ML-r2SCAN+rVV10 gives hexagonal FH4N a modulus of rigidity (G) of 13 GPa.